Values estimated by a neural network.

Re2B3 (P-3m1); ML-DFT (r2SCAN); bare plasma frequency ωpl 5.88 eV
Pt(111)–PdS2 monolayer interface; ML-r²SCAN+rVV10; unrelaxed separation energy per unit area 1.49 J m-2